Estimates, from a fitted model

# ML-estimated optical dielectric constant; ML-estimated bulk modulus K [gigapascals]; ML-estimated Debye temperature [K]
In0.6811TeAs0.2919 = 13 29.1 169
Fe2Al3Li2P5 = 11 60 428
NiTa2O5 = 5.5 198 400
Fe4ErS12 = 12 78 434
Ca3Sr3Si5O16 = 2.8 95 522
Be2BF7 = 1.7 16.1 340
InBa3P3 = 9 37.7 224
In0.3Al0.7P3O9 = 2.4 44.8 489
Ga2Mn2Zn2K4O11 = 3.6 80 383
Ti6.9Co0.1Br16 = 4.3 15.7 160
CoCs2S2 = 3.8 21.4 156
Rh4CeP12 = 20 156 513
Ti4Cu3BaO12 = 6.2 177 552
CoTiSm2O6 = 4.7 169 467
Ba0.8Sr0.2Cu2SnS4 = 6.3 55 274
NiO3 = 8 82 505
AgRbI2 = 3.7 14.6 106
MoW2O8 = 5.1 115 359
Lu2TbLaO6 = 4.1 159 397
LiSeH = 3.4 14.9 219
InMnCaSb2P = 14 48.5 230
RhNiLa2O6 = 7.0 163 369
Ge1.8Sn0.2Sb2Te4Se = 34 39.0 185
LiAs5 = 12 29.2 251
Ca0.9Ni0.1Te = 6.5 39.4 231
Y2Fe3SbO10 = 4.6 177 522
SnVLiS5 = 7.3 31.8 266
CuH2 = 6.5 60 412
Fe0.6Cu0.4Cr2S4 = 12 88 382
Zn3Sb2Se6O18 = 3.6 40.3 289
Sb2CrS5 = 11 31.9 245
lutetium tribromide (LuBr3) (space group C2/m) = 3.4 17.5 134